Source of all values: a machine-learned model estimating the named method's output, not calculations or measurements. Some random noise has been added.

The estimated r2SCAN relaxed work of separation (impurity left on the energetically preferred surface) for Sn(100) in contact with lithiophosphate-type Li3PO4(110) across an interface containing an amount of Si equivalent to 1.33 ML (remark: not checked against measurements) is about 0.3 J/m2.
In the case of the Pd(111)/rock salt-type CaO(110) interface with C at a coverage of 0.20 ML (remark: not checked against measurements), the relaxed adhesion energy (work per area to split the interface, minimized over which surface keeps the impurity) from estimated r2SCAN is 1.81 J/m2.
The value we adopt for the estimated r2SCAN+rVV10 work of separation (relaxed, with the impurity staying on whichever surface gives the lower energy) of a film of Pt(111) on fluorite-type SrF2(110) with 4.3 Cl atoms per square nanometre at the interface (remark: this method failed a lab check: a work of adhesion's change between two substrates) is 0.5 J/m².
The estimated r2SCAN prediction for the impurity-modified work of separation of a layer of Ta(110) on a substrate of B-type pentoxide-type Ta2O5(100) with B at a coverage of 1.10 ML sandwiched between them (remark: not checked against measurements) is 0.8 J/m².
Estimated r2SCAN puts the relaxed work of adhesion for Cd(0001) on V-ended aluminium diboride-type VB2(0001) with a sheet density of 7.4e14 Cl atoms per cm² where the two meet (remark: not checked against measurements) at 0.17 J/m2.
The work of adhesion (energy per area to part the interface into relaxed surfaces, leaving the impurity where the energy is lower) obtained with estimated r2SCAN+rVV10 for an overlayer of Nb(110) on polar orthorhombic hafnia-type ZrO2(100) with F at a dose of 7.8e14 cm^-2 at the buried interface (remark: this method failed a lab check: a work of adhesion's change between two substrates) is 1.82 J/m².
Estimated r2SCAN+rVV10 work of separation (relaxed separated slabs minus the joined interface, per unit area, with the impurity on its preferred side) for Ir(001) on β-gallia-type Al2O3(100) with a sheet density of 1.1e15 Zr atoms per cm² trapped beneath the film (remark: this method failed a lab check: a work of adhesion's change between two substrates): 1.9 J/m².
Our estimated r2SCAN estimate of the relaxed separation work (lower of the values for leaving the impurity on the film or on the substrate) for an overlayer of CuPd(110) on ZnGa2O4(001) (spinel structure) with 2.9e14 atoms/cm² of N at the buried interface (remark: not checked against measurements) is about 1.04 J/m².
The relaxed work of separation (impurity left on the energetically preferred surface) for K(110) in contact with rock salt-type TaN(110) across an interface containing C at 9.8 atoms per nm² (remark: this method has passed no lab check, and failed one on pairs that react), according to estimated r2SCAN+rVV10, is about 2.13 J/m2.
Property: film-substrate work of separation (including relaxation, with the impurity remaining on the surface where it is more stable); system: Ti(0001) deposited over 7.1 C atoms per square nanometre on orthorhombic perovskite-type LaScO3(010) (remark: this method failed a lab check: a work of adhesion's change between two substrates); estimated r2SCAN+rVV10 value: 2.72 J/m2.
For the relaxed work of separation (cost per unit area of detaching the film, with the impurity on the more favourable face) for the Ru(0001)/spinel-type MgGa2O4(001) interface with 0.24 ML of F (remark: not checked against measurements), the estimated r2SCAN value is 0.6 J/m2.
The estimated r2SCAN+rVV10 functional places the work of separation after relaxation for the Pt(111)-on-O-ended PtCoO2(0001) (delafossite structure) interface carrying 12.5 atoms of Cl per square nanometre (remark: this method has passed no lab check, and failed one on pairs that react) at about 0.3 J/m².
The estimated r2SCAN result for the work of separation after relaxation of W(110) on cubic perovskite-type SrMoO3(110) with P at a dose of 4.5e14 cm^-2 between them (remark: not checked against measurements) is about 0.89 J/m².
System: YF3(111) (β-YF3 structure) covered first with N at 0.45 monolayer coverage and then with Pb(111) (remark: not checked against measurements); functional: estimated r2SCAN; interfacial work of separation (both surfaces relaxed, impurity retained by the one that binds it more strongly): 0.74 J/m2.
